Estimated by a model fitted to DFT

With ML-predicted r2SCAN+rVV10, we obtain for La(111) on ZrO2(−111) (baddeleyite structure) (remark: this method failed a lab check: a work of adhesion's change between two substrates) an interfacial work of separation of 1.5 J m⁻².

With ML-predicted r2SCAN+rVV10, we obtain for P42/mnm RuO2(100) on I-42m Zr3GeO8(101) (remark: this method failed a lab check: work of separation) an interfacial work of separation of 1.7 J m⁻².

With ML-predicted r2SCAN+rVV10, we obtain for an indium fluoride (01-12) (R-3c)/TlAgTe (101) (Pnma) stack an interfacial work of separation of 0.7 J m⁻².

With ML-predicted r2SCAN+rVV10, we obtain for P4/mmm TiAl(001) on Fm-3m Cu(100) an interfacial work of separation of 4 J m⁻².

With ML-predicted r2SCAN+rVV10, we obtain for a film of lanthanum (001) on rhenium diboride (11−20) (remark: this method has passed no lab check, and failed one on pairs that react) an interfacial work of separation of 3.5 J m⁻².

Calculations on a film of palladium (111) on Sn-terminated titanium tin carbide (0001) with ML-predicted r2SCAN+rVV10 (remark: this method has passed no lab check, and failed one on pairs that react) yield an interfacial work of separation of 3.7 J m⁻².

Calculations on a titanium silicon carbide (0001) (P63/mmc)/diniobium carbide (011) (Pnma) stack with ML-predicted r2SCAN+rVV10 yield an interfacial work of separation of 3.5 J m⁻².

Calculations on a Mg4Ta2O9 (0001) (P-3c1)/indium germanate (010) (C2/m) stack with ML-predicted r2SCAN+rVV10 yield an interfacial work of separation of 2.1 J m⁻².

Calculations on a film of nickel monoaluminide (110) on magnesium gallate (001) with ML-predicted r2SCAN+rVV10 (remark: this method failed a lab check: a work of adhesion's change between two substrates) yield an interfacial work of separation of 0.8 J m⁻².

With ML-predicted r2SCAN+rVV10, we obtain for a TaNi2 (112) (I4/mmm)/iron rhodium (100) (Pm-3m) stack an interfacial work of separation of 4.1 J m⁻².

Calculations on a strontium chloride (110) (Fm-3m)/cadmium tin arsenide (110) (I-42d) stack with ML-predicted r2SCAN+rVV10 yield an interfacial work of separation of 0.3 J m⁻².

With ML-predicted r2SCAN+rVV10, we obtain for a LiTl (110) (Pm-3m)/platinum (111) (Fm-3m) stack an interfacial work of separation of 3.2 J m⁻².

Calculations on a CoGa (110) (Pm-3m)/pentaniobium trisilicide (100) (I4/mcm) stack with ML-predicted r2SCAN+rVV10 yield an interfacial work of separation of 3.5 J m⁻².

With ML-predicted r2SCAN+rVV10, we obtain for a diiron boride (101) (I4/mcm)/Nb2B3 (010) (Cmcm) stack an interfacial work of separation of 4.6 J m⁻².

With ML-predicted r2SCAN+rVV10, we obtain for P4/mmm CoPt(100) on P63/mcm Hf5Al3N(10-10) an interfacial work of separation of 4.7 J m⁻².

Calculations on a cadmium telluride (110) (F-43m)/thallium bromide (110) (Pm-3m) stack with ML-predicted r2SCAN+rVV10 yield an interfacial work of separation of 0.3 J m⁻².